Machine-learning estimates for materials that may not exist (not simulated directly)

Calculations on Na3FeH7 (P1) with ML-DFT-r2SCAN yield a F_vib(600 K) of 58 meV per atom.

Calculations on CrBeGe₂O₆ (C2/c, #15) with ML-r²SCAN+U yield a F_vib(600 K) of -9 meV per atom.

Calculations on ordered Sr₁.₅Ca₁.₅Ta₂Te₈ (C2, #5) with ML-DFT-r2SCAN yield a F_vib(600 K) of -234 meV per atom.

With ML-DFT-r2SCAN, we obtain for Al₃Ga₈La₃ (Immm, #71) a F_vib(600 K) of -173 meV per atom.

Calculations on AgLaOSe (P4/nmm, #129) with ML-DFT-r2SCAN yield a F_vib(600 K) of -174 meV per atom.

With ML-DFT-r2SCAN, we obtain for Al₅Fe₆Mn (Cmmm, #65) a F_vib(600 K) of -96 meV per atom.

With ML-r²SCAN+U, we obtain for MgInMoF6 (P1) a F_vib(600 K) of -117 meV per atom.

With ML-DFT-r2SCAN, we obtain for Co₂YAs₂ (I4/mmm, #139) a F_vib(600 K) of -141 meV per atom.

With ML-DFT-r2SCAN, we obtain for KSLi (P21/m) a F_vib(600 K) of -128 meV per atom.

With ML-r²SCAN+U, we obtain for VTi₂Sr₃O₈ (P-3m1, #164) a F_vib(600 K) of -74 meV per atom.

Calculations on Cu₃Y₃Sb₄ (I-43d, #220) with ML-DFT-r2SCAN yield a F_vib(600 K) of -186 meV per atom.

Calculations on AuInF₆ (P-4m2, #115) with ML-r²SCAN+rVV10 yield a F_vib(600 K) of -103 meV per atom.